Estimates, from a fitted model

Each compound, then its ML-estimated lattice constant a [ångströms]
Dy1 Mn1 Zr1 (P63/mmc): 5.55
Ag2 Cs2 S4 Si1 (P42/mcm): 7.1
Mn4 S3 Se1 (P-4m2): 4.57
As2 Ce2 Hg1 O2 (P-3m1): 4.22
In4 Ir1 Li1 (I4/mcm): 7.3
RbEuF3 (Pm-3m): 4.81
Cu1 La1 Pb1 (P63/mmc): 4.61
Cl3 H6 Mn3 O6 Tb1 (P-3m1): 6.21
C1 Fe3 Tb1 (Pm-3m): 4.11
P6 Rh7 Sc4 (Im-3m): 7.7
Se1 Zr1 (Fm-3m): 4.58
Ruddlesden–Popper Zr2Ba3O7: 4.16
Ca2 K2 O12 W3 (P213): 10.6
Hf0.38Sn0.62SiO4 (I41/amd): 7.4
C4 N1 Zn2 (Fd-3m): 10.6
Ag1 Hf1 In1 (P-6m2): 5.11